Mo2Pd6Ru in C2/m; ML-r2SCAN; formation energy 0.0 eV/atom
VSn3B2W9C3 in Cmcm; ML-r2SCAN; formation energy 0.0 eV/atom
SrBi in Fm-3m; ML-r2SCAN; formation energy -0.9 eV/atom
Er2Cu2B2S7 in Cc; ML-r2SCAN; formation energy -1.2 eV/atom
La4Al3Ga2Ge3Pt8 in I4mm; ML-r2SCAN; formation energy -1.1 eV/atom
La4RuN in C2/m; ML-r2SCAN+rVV10; formation energy -0.6 eV/atom
Ti2NbGe2 in P4/mbm; ML-r2SCAN; formation energy -0.7 eV/atom
elpasolite Cs2KYbF6; ML-r2SCAN; formation energy -3.5 eV/atom
CuGa2Si2 in P6_3/mmc; ML-r2SCAN; formation energy 0.1 eV/atom
K2YbMoO4(PO4) in Ibca; ML-r2SCAN; formation energy -2.7 eV/atom
Ta3Mo2Pt in P4/mmm; ML-r2SCAN; formation energy -0.3 eV/atom
La4Al4Te7Se in P2_1/m; ML-HSE06; formation energy -1.3 eV/atom
MgTi3C3 in I4_132; ML-r2SCAN; formation energy -0.7 eV/atom
Ti2Sc2B3 in P4/mmm; ML-r2SCAN; formation energy -0.6 eV/atom
Ba3Sn2VO9 in C2/m; ML-r2SCAN+U; formation energy -2.7 eV/atom
Sc12InZn7 in I4/mcm; ML-r2SCAN; formation energy -0.3 eV/atom
As7At16 in P21/c; ML-r2SCAN+U+rVV10; formation energy -0.1 eV/atom
Y4Ti3In4TeMo6 in C2/m; ML-r2SCAN; formation energy -0.3 eV/atom
Ba3Pt4Sb4 in P-42m; ML-vdW-DF3-opt2; formation energy -0.9 eV/atom
BiTeO4 in C2/c; ML-r2SCAN; formation energy -1.1 eV/atom
Sr3Ca8Ga2Sn4 in P2; ML-r2SCAN; formation energy -0.6 eV/atom
Hf2CoB3Ni3Bi in P3; ML-r2SCAN; formation energy -0.5 eV/atom
Ge3Te2S in Pnma; ML-r2SCAN+rVV10; formation energy -0.1 eV/atom
K3LuCl6 in P2_1/c; ML-r2SCAN0; formation energy -2.5 eV/atom